1. LaV₃O₉ (P2₁/m), iron-on-vanadium substitution (Fe_V): ML-HSE06 (remark: further charges may be stable) transition level above valence band (0/-1) 1.88 eV
2. Mg₂Ge (Fm3̄m), lithium-on-magnesium substitution (LiMg): ML-HSE06 (remark: further charges may be stable) transition level above valence band (0/-1) 0.02 eV
3. ScPSe3S (P-1), Br on Se's site: ML-HSE06 (remark: further charges may be stable) transition level above valence band (0/-1) 1.38 eV
4. Rb3PdH5 (P4/mbm), H vacancy: ML-r²SCAN with HSE06 band edges (remark: further charges may be stable) transition level above valence band (0/-1) 3.58 eV
5. SiPSe (P2₁), silicon antisite on the selenium site (SiSe): ML-HSE06 (remark: further charges may be stable) transition level above valence band (0/-1) 1.71 eV
6. TeSe₅ (C2), bromine-on-selenium substitution (BrSe): ML-r²SCAN+rVV10 with HSE06 band edges (remark: further charges may be stable) transition level above valence band (0/-1) 0.95 eV
7. rhombohedral SmOF, oxygen vacancy defect (VO): ML-HSE06 (remark: further charges may be stable; 4f levels left out) transition level above valence band (0/-1) 5.67 eV
8. Ca₂RhTaO₆ (I4/m), rhodium antisite on the calcium site (RhCa): ML-r²SCAN with HSE06 band edges (remark: further charges may be stable) transition level above valence band (0/-1) 2.50 eV
9. Na₂HgGeSe₄ (I4̄2m), selenium vacancy defect (VSe): ML-HSE06 (remark: further charges may be stable) transition level above valence band (0/-1) 1.62 eV
10. CaYCuS₃ (Cmcm), calcium antisite on the yttrium site (CaY): ML-r²SCAN+rVV10 with HSE06 band edges (remark: further charges may be stable) transition level above valence band (0/-1) 0.14 eV
11. LaSb₅O₁₂ (R3̄m), oxygen vacancy defect (VO): ML-HSE06 (remark: further charges may be stable) transition level above valence band (0/-1) 4.08 eV
12. SrCaF4 (Cmc21), interstitial F: ML-r²SCAN with HSE06 band edges (remark: further charges may be stable) transition level above valence band (0/-1) 2.15 eV
13. SrCuAs (P63/mmc), Li on Sr's site: ML-HSE06 (remark: further charges may be stable) transition level above valence band (0/-1) 0.01 eV
14. ScSiSe3 (R-3), P on Se's site: ML-HSE06 (remark: further charges may be stable) transition level above valence band (0/-1) 1.02 eV
15. GeP₂S₆ (R3), sulfur antisite on the phosphorus site (SP): ML-r²SCAN+rVV10 with HSE06 band edges (remark: further charges may be stable) transition level above valence band (0/-1) 1.40 eV
16. MgAl₂SnAs₄ (I4̄2m), magnesium antisite on the aluminum site (MgAl): ML-HSE06 (remark: further charges may be stable) transition level above valence band (0/-1) 0.06 eV
17. AlAs (Pbca), aluminum vacancy defect (VAl): ML-HSE06 (remark: further charges may be stable) transition level above valence band (0/-1) 0.64 eV
18. Cu2ZnSiSe4 (Pmn21), Al on Si's site: ML-HSE06 (remark: further charges may be stable) transition level above valence band (0/-1) 0.06 eV
19. Si₃N₄ (P31c), zinc-on-silicon substitution (ZnSi): ML-HSE06 (remark: further charges may be stable) transition level above valence band (0/-1) 0.82 eV
20. Sr₂I₃Br (C2/m), bromine vacancy defect (VBr): ML-DD-RSH-CAM (remark: further charges may be stable) transition level above valence band (0/-1) 5.16 eV
21. Mg₂TeSe (I4̄2d), lithium-on-magnesium substitution (LiMg): ML-r²SCAN+rVV10 with HSE06 band edges (remark: further charges may be stable) transition level above valence band (0/-1) 1.02 eV
22. ThO₂ (Pca2₁), thorium vacancy defect (VTh): ML-HSE06 (remark: further charges may be stable) transition level above valence band (0/-1) 1.38 eV
23. RbCaF₃ (Pnma), fluorine self-interstitial (Fᵢ): ML-r²SCAN with HSE06 band edges (remark: further charges may be stable) transition level above valence band (0/-1) 2.57 eV
24. SrCN₂ (R3̄m), oxygen-on-nitrogen substitution (ON): ML-r²SCAN with HSE06 band edges (remark: further charges may be stable) transition level above valence band (0/-1) 3.19 eV
25. Si₂SnGe (P6₃mc), aluminum-on-silicon substitution (AlSi): ML-HSE06 (remark: further charges may be stable) transition level above valence band (0/-1) 0.03 eV
26. CuVO₃ (R3̄), nitrogen-on-oxygen substitution (N_O): ML-r²SCAN with HSE06 band edges (remark: further charges may be stable) transition level above valence band (0/-1) 0.25 eV
27. hexagonal CsCdBr₃, tellurium-on-bromine substitution (TeBr): ML-HSE06 (remark: further charges may be stable) transition level above valence band (0/-1) 1.91 eV
28. BaB₂Se₄ (Cccm), hydrogen interstitial defect (Hᵢ): ML-HSE06 (remark: further charges may be stable) transition level above valence band (0/-1) 1.32 eV
29. Ca3GeO (Pm-3m), Ca vacancy: ML-HSE06 (remark: further charges may be stable) transition level above valence band (0/-1) 0.00 eV
30. HoTaO4 (C2/c), Fe on Ta's site: ML-r²SCAN with HSE06 band edges (remark: further charges may be stable; 4f levels left out) transition level above valence band (0/-1) 1.71 eV
31. YPSe3S (P-1), Eu on Y's site: ML-r²SCAN+rVV10 with HSE06 band edges (remark: further charges may be stable) transition level above valence band (0/-1) 1.23 eV
32. C₁₅H₁₈Br₂O₂Se (P1̄), hydrogen vacancy defect (VH): ML-r²SCAN+rVV10 with HSE06 band edges (remark: further charges may be stable) transition level above valence band (0/-1) 2.72 eV